These notes report only estimates from a machine-learned model of what the named methods would give, not calculations or measurements. Some random noise has been added.

If estimated r2SCAN is used for Bi at a site normally held by Si located at the Si(110)/BaGe6 boundary (remark: an idealized interface), the resulting interface segregation energy is about -1.83 eV.
The short answer is that the estimated r2SCAN segregation energy (best interface site versus semiconductor bulk, negative values favour pile-up) for the Ag interstitial sitting between the TaN film and the Si(111) surface (remark: an idealized interface) is about -1.4 eV.
As for Se substituting for Si at an interface site in the Zr5Ge3/SiGe(110) stack (remark: an idealized interface), the interface segregation energy (lowest-energy interface site minus semiconductor bulk site) with estimated r2SCAN comes out at about -2.9 eV.
At the estimated r2SCAN level, the segregation energy (negative when the best interface site is more stable than a site inside the semiconductor) for Al on a host lattice site in the interfacial region of TaC (rock salt)/Si(110) (remark: an idealized interface) is -1.5 eV.
For Sn at a site normally held by Si in the interfacial region of YPt2/Si(001) (remark: an idealized interface), the dopant segregation energy at the estimated r2SCAN level of theory is about -0.4 eV.
The predicted interfacial segregation energy (energy at the preferred interface site, taking the semiconductor interior as zero) for the K/SiGe(110) interface with an interstitial C atom (remark: an idealized interface), using estimated r2SCAN, is -1.9 eV.
For an extra Sc atom between lattice sites at the SiGe(001) face beneath a layer of ZrVSi (remark: an idealized interface), the interface segregation energy (lowest-energy interface site minus semiconductor bulk site) expected from estimated r2SCAN is about -1.4 eV.
If you need the interface segregation energy (referenced to the dopant inside the semiconductor, negative if the best interface site attracts it) for N at an interstitial site at the plane of contact between Fe (bcc) and Ge(110) (remark: an idealized interface), estimated r2SCAN gives about -2.30 eV.
In the case of the Ni interstitial at the interface that Si(001) forms with amorphous Ho2Si2O7 (remark: an idealized interface; a learned potential made the glass), the segregation energy (best interface site versus semiconductor bulk, negative values favour pile-up) from estimated r2SCAN is -0.6 eV.
The estimated r2SCAN dopant segregation energy (positive if the dopant prefers the semiconductor interior to every interface site) for substitutional Be on the Si site at the Ti2Ga3/Si(001) interface (remark: an idealized interface) is -2.21 eV.
